Crystal	Method	Valence offset (film less substrate) [eV]
Pnma CaSc2O4(100) on Fm-3m GeTe(110)	ML-r2SCAN+rVV10 with HSE06 band edges	-2.80
cubic C(110) on a SrBi₂O₄(100) substrate, fit 2	ML-r2SCAN+rVV10 with HSE06 band edges	-0.01
Rb₂O(111) on a Bi₂O₂Se(101) substrate	ML-r2SCAN+rVV10 with HSE06 band edges	0.11
CsHgF₃(100) on a TaBO₄(110) substrate	ML-r2SCAN+rVV10 with HSE06 band edges	0.25
Te(101̄0) on a CuBS₂(101) substrate	ML-r2SCAN+rVV10 with HSE06 band edges	0.68
Ge₂ON₂(100) on a CaO(100) substrate	ML-r2SCAN+rVV10 with HSE06 band edges	-1.17
Fm-3m PbSe(111) on P63/mmc MoTe2(0001)	ML-r2SCAN+rVV10 with HSE06 band edges	0.92
Sr₄P₂O(110) on a hexagonal MoTe₂(0001) substrate, fit 2	ML-r2SCAN+rVV10 with HSE06 band edges	0.72
SrS(100) on an InN(112̄0) substrate, fit 4	ML-r2SCAN+rVV10 with HSE06 band edges	-0.55
TlBr(100) on a ZnO(112̄0) substrate	ML-r2SCAN+rVV10 with HSE06 band edges	1.07
P4/nmm BiOI(001) on P-3m1 La2O2Se(0001)	ML-r2SCAN+rVV10 with HSE06 band edges	-2.05
NaF(100) on a Bi₂SiO₅(100) substrate	ML-r2SCAN+rVV10 with HSE06 band edges	-2.26
hexagonal MoS₂(0001) on a Xe(111) substrate, fit 2	ML-r2SCAN+rVV10 with HSE06 band edges	2.35
BiO₂(100) on a SnSe₂(0001) substrate	ML-r2SCAN+rVV10 with HSE06 band edges	0.03
La₂O₂S(0001) on a Fe₂O₃(011̄2) substrate	ML-r2SCAN+rVV10 with HSE06 band edges	0.06
LiCl(100) on an InTaO₄(010) substrate	ML-r2SCAN+rVV10 with HSE06 band edges	0.07